Within ML-r²SCAN, WSb₂O₆ (space group P2₁/c) (remark: without LO-TO splitting) is found to have a highest Γ-point phonon frequency of 933 cm-1. Within ML-r²SCAN, PdGe₂O₄ (space group I-42d) (remark: without LO-TO splitting) is found to have a highest Γ-point phonon frequency of 836 cm-1. Within ML-r2SCAN+U+rVV10, Rb₃CrCdCl₇ (space group I4₁/a) (remark: without LO-TO splitting) is found to have a highest Γ-point phonon frequency of 304 cm-1. Within ML-r²SCAN, NdCaAsO (space group P-62m) (remark: without LO-TO splitting) is found to have a highest Γ-point phonon frequency of 460 cm-1. Within ML-r2SCAN+U, NaMnCu₂Cl₇ (space group Pm-3m) (remark: without LO-TO splitting) is found to have a highest Γ-point phonon frequency of 297 cm-1. K2SiSb2 (space group Ibam) was studied in ML-r2SCAN+rVV10 (remark: without LO-TO splitting), where its highest Γ-point phonon frequency equals 362 cm-1. Within ML-r2SCAN+rVV10, NbTe4 (space group P4/ncc) (remark: without LO-TO splitting) is found to have a highest Γ-point phonon frequency of 213 cm-1. Within ML-r²SCAN, TlYb₂Ag₃O₅ (space group Cmcm) (remark: without LO-TO splitting) is found to have a highest Γ-point phonon frequency of 594 cm-1. Within ML-r²SCAN, AgGe₂ (space group Fm-3m) (remark: without LO-TO splitting) is found to have a highest Γ-point phonon frequency of 159 cm-1. Within ML-r²SCAN, AlSnTe (space group P21/c) (remark: without LO-TO splitting) is found to have a highest Γ-point phonon frequency of 373 cm-1. Within ML-r2SCANh, NaAg2SbS4 (space group P3221) (remark: without LO-TO splitting) is found to have a highest Γ-point phonon frequency of 382 cm-1. Within ML-r²SCAN, Li₃Ni₄CoO₈ (space group C2/m) (remark: without LO-TO splitting) is found to have a highest Γ-point phonon frequency of 604 cm-1. CoFeO₃ (space group R-3) was studied in ML-r2SCAN+U (remark: without LO-TO splitting), where its highest Γ-point phonon frequency equals 653 cm-1. Within ML-r²SCAN, Ba₃Cu₂O₄F₂ (space group I4/mmm) (remark: without LO-TO splitting) is found to have a highest Γ-point phonon frequency of 515 cm-1. Mg₂TiAl (space group R-3) was studied in ML-r²SCAN (remark: without LO-TO splitting), where its highest Γ-point phonon frequency equals 332 cm-1. Cs₃VCl₆ (space group R-3m) was studied in ML-r2SCAN+U+rVV10 (remark: without LO-TO splitting), where its highest Γ-point phonon frequency equals 311 cm-1. Hf₂Sc₂Al₂W₄C₉ (space group R-3m) was studied in ML-r²SCAN (remark: without LO-TO splitting), where its highest Γ-point phonon frequency equals 795 cm-1. Within ML-r²SCAN, InRuF6 (space group R-3) (remark: without LO-TO splitting) is found to have a highest Γ-point phonon frequency of 602 cm-1. Within ML-HSE, MgBaO₂ (space group P4/m) (remark: without LO-TO splitting) is found to have a highest Γ-point phonon frequency of 641 cm-1. Within ML-r²SCAN, Dy2O3 (space group R-3c) (remark: without LO-TO splitting) is found to have a highest Γ-point phonon frequency of 590 cm-1. Within ML-r2SCAN+rVV10, GeTa2O7 (space group Pnna) (remark: without LO-TO splitting) is found to have a highest Γ-point phonon frequency of 973 cm-1. Within ML-r²SCAN, SrMg3Tc4O12 (space group C2/c) (remark: without LO-TO splitting) is found to have a highest Γ-point phonon frequency of 760 cm-1. Within ML-r²SCAN, Ba7Ta3O15 (space group P1) (remark: without LO-TO splitting) is found to have a highest Γ-point phonon frequency of 803 cm-1. Mg₃Ta₂Ti₁₈ (space group Fd-3m) was studied in ML-r²SCAN (remark: without LO-TO splitting), where its highest Γ-point phonon frequency equals 306 cm-1.